Mo(110)/NiGe(210) (MnP structure) interface / ML-r2SCAN+rVV10 (remark: this method failed a lab check) / separation work 3.52 J m⁻²
Ni(001)/HfC(110) (rock salt structure) interface / ML-r2SCAN+rVV10 (remark: this method failed a lab check) / separation work 4.70 J m⁻²
Pb(111)/Li₂SiO₃(100) (lithium metasilicate structure) interface / ML-r2SCAN+rVV10 (remark: this method failed a lab check) / separation work 0.30 J m⁻²
K(110) on TiO2(101) (anatase structure) / ML-r2SCAN+rVV10 (remark: this method failed a lab check) / separation work 1.01 J m⁻²
Rh(001)/TaB(101) (CrB structure) interface / ML-r2SCAN+rVV10 (remark: this method failed a lab check) / separation work 5.26 J m⁻²
Al(111)/PtCoO₂(112̄0) (delafossite structure) interface / ML-r2SCAN+rVV10 (remark: this method failed a lab check) / separation work 3.10 J m⁻²
Os(0001)/Al-terminated Ti₂AlN(0001) (211 MAX structure) interface / ML-r2SCAN+rVV10 (remark: this method failed a lab check) / separation work 4.78 J m⁻²
Zr(0001) on Ca-ended CaZrO3(010) (orthorhombic perovskite structure) / ML-r2SCAN+rVV10 (remark: this method failed a lab check) / separation work 1.71 J m⁻²
CoAl(110)/NiSi(111) (MnP structure) interface / ML-r2SCAN+rVV10 (remark: this method failed a lab check) / separation work 3.40 J m⁻²
W(110) on N-ended Ta2N(−12−11) (ε-Fe2N structure) / ML-r2SCAN+rVV10 (remark: this method failed a lab check) / separation work 4.41 J m⁻²
Ir(111)/Li₂SiO₃(100) (lithium metasilicate structure) interface / ML-r2SCAN+rVV10 (remark: this method failed a lab check) / separation work 0.57 J m⁻²
Be(0001)/TiSi(001) (FeB structure) interface / ML-r2SCAN+rVV10 (remark: this method failed a lab check) / separation work 2.66 J m⁻²
Ir(001)/Ti₂N(101) (anti-rutile structure) interface / ML-r2SCAN+rVV10 (remark: this method failed a lab check) / separation work 4.89 J m⁻²
Ta(110) on ZnF2(110) (rutile structure) / ML-r2SCAN+rVV10 (remark: this method failed a lab check) / separation work 1.40 J m⁻²
NiAl(110)/NaTaO₃(001) (orthorhombic perovskite structure) interface / ML-r2SCAN+rVV10 (remark: this method failed a lab check) / separation work 1.01 J m⁻²
Li(110)/MgTiO₃(101̄4) (ilmenite structure) interface / ML-r2SCAN+rVV10 (remark: this method failed a lab check) / separation work 1.30 J m⁻²